{"compound": "Hf2 N4 Pb2 Sn1 Zr4", "space_group": "P3m1", "method": "ML-r²SCAN", "predicted band-gap energy [eV]": 0.00}
{"compound": "HfIr3(110) [Pm-3m] deposited on WO3(001) [P4/nmm]", "method": "ML-r²SCAN+rVV10 with HSE06 band edges", "remark": "this method failed a lab check", "barrier height ΦBn [eV]": -0.78}
{"compound": "non-crystalline TaSiSe (atomic ratio Ta:Si:Se = 8:16:76)", "method": "ML-r²SCAN+rVV10", "remark": "a learned potential made the glass", "density ρ [g/cc]": 4.13}
{"compound": "Ba7 Br4 Ca7 H24", "space_group": "P-62c", "method": "ML-HSE", "predicted band-gap energy [eV]": 4.04}
{"compound": "Ag8 Al1 F13 O2 Ti1", "space_group": "Ima2", "method": "ML-HSE", "predicted band-gap energy [eV]": 1.53}
{"compound": "MgAl8Zn3Ga12", "space_group": "Pma2", "method": "ML-PBEsol+SOC", "electron-phonon resistivity at 300 K [μΩ-cm]": 10.3}
{"compound": "F2 H1 K2 S2 Sc1", "space_group": "C2221", "system": "(1 0 0) face", "method": "ML-r²SCAN+rVV10", "E_vac − E_VBM [eV]": 4.54}
{"compound": "Na2Sn3S4", "space_group": "P2/c", "system": "(001) surface, from the bulk band edges", "method": "ML-HSE", "E_vac − E_VBM [eV]": 4.49}
{"compound": "BaWO4(001) [I41/a] with a BiCuS2(001) [Pnma] overlayer", "method": "ML-r²SCAN+rVV10 with HSE06 band edges", "Ev(BiCuS2) - Ev(BaWO4) [eV]": 2.57}
{"compound": "interface between Sc3Si5 and GaN(000-1)", "method": "ML-r²SCAN", "specific interface energy γi [J/m²]": -0.04}
{"compound": "Rb4CoO4", "space_group": "P-1", "method": "ML-r²SCAN+U", "shear elastic modulus [GPa]": 12.8}
{"compound": "F5 Gd1 Ra1", "space_group": "C2/c", "method": "ML-r²SCAN+rVV10", "effective hole mass [m0]": 10.3}